Surrogate-model predictions

When H_i diffusion in anatase titanium(IV) oxide (q=-1) is calculated with ML-predicted r2SCAN, the migration barrier is 0.67 eV.
We ran ML-estimated HSE06 on Au migration by the interstitial mechanism in BN (F-43m) (zinc-blende, charge -1) and found that its migration barrier is 2.82 eV.
We ran estimated HSE06 on Hf migration by the interstitial mechanism in WSe2 (P63/mmc) (bulk 2H, charge +1) and found that its migration barrier is 1.91 eV.
When Sc migration by the vacancy mechanism in SiC (P63mc) (4H, on C's site, paired with a vacancy of C, charge +1) is calculated with surrogate r2SCAN, the migration barrier is 5.44 eV.
We ran surrogate HSE06 on Mo_i diffusion in zinc blende boron monoarsenide (q=+2) and found that its migration barrier is 2.45 eV.
We ran ML-estimated r2SCAN on Mo_i diffusion in zinc blende aluminium arsenide (q=+2) and found that its migration barrier is 1.34 eV.
When H_i diffusion in bulk 2H-moly disulfide (q=+1) is calculated with ML-HSE06, the migration barrier is 0.57 eV.
We ran estimated r2SCAN on In_i diffusion in fluorite-type calcium difluoride (q=+1) and found that its migration barrier is 1.16 eV.
We ran surrogate r2SCAN on Sb_i diffusion in corundum aluminum(III) oxide (q=+1) and found that its migration barrier is 1.89 eV.
When Se_i diffusion in zinc blende gallium(III) antimonide (q=0) is calculated with ML-estimated r2SCAN, the migration barrier is 0.89 eV.
When Cr_i diffusion in rock salt magnesium monoxide (q=+2) is calculated with ML-predicted r2SCAN, the migration barrier is 0.67 eV.
We ran ML-HSE06 on vacancy-assisted diffusion of substitutional P on O sites in bixbyite yttrium sesquioxide (q=-1) and found that its migration barrier is 3.01 eV.
We ran estimated HSE06 on vacancy-assisted diffusion of substitutional Ti on Zn sites in zinc blende ZnSe (q=0) and found that its migration barrier is 1.58 eV.
We ran ML-estimated HSE06 on Ga migration by the interstitial mechanism in ZnTe (F-43m) (zinc-blende, charge +1) and found that its migration barrier is 1.01 eV.
We ran ML-r2SCAN on vacancy-assisted diffusion of substitutional Au on C sites in rock salt tantalum(IV) carbide and found that its migration barrier is 3.97 eV.
When vacancy-assisted diffusion of substitutional B on Ti sites in hcp titanium is calculated with surrogate r2SCAN, the migration barrier is 1.17 eV.
When W_i diffusion in tetragonal zirconium(IV) oxide (q=+6) is calculated with ML-predicted r2SCAN, the migration barrier is 2.85 eV.
We ran surrogate r2SCAN on vacancy-assisted diffusion of substitutional Sb on Au sites in fcc gold and found that its migration barrier is 0.75 eV.
When Hf_i diffusion in zinc blende cadmium(II) telluride (q=+4) is calculated with ML-estimated r2SCAN, the migration barrier is 1.54 eV.
We ran ML-estimated r2SCAN on Sc migration by the interstitial mechanism in InGaAs2 (P-4m2) (ordered zinc-blende, charge +3) and found that its migration barrier is 1.22 eV.
When vacancy-assisted diffusion of substitutional Te on O sites in zircon-type ZrSiO4 (q=+2) is calculated with ML-estimated r2SCAN, the migration barrier is 3.18 eV.
We ran estimated r2SCAN on Ta migration by the vacancy mechanism in In2O3 (Ia-3) (bixbyite, on In's site, paired with a vacancy of In, charge -1) and found that its migration barrier is 3.05 eV.
We ran ML-predicted r2SCAN on Pd_i diffusion in rhombohedral lithium metatantalate (q=0) and found that its migration barrier is 0.79 eV.
When interstitial vanadium diffusion in rhombohedral yttrium oxide fluoride (q=+3) is calculated with ML-HSE06, the migration barrier is 1.63 eV.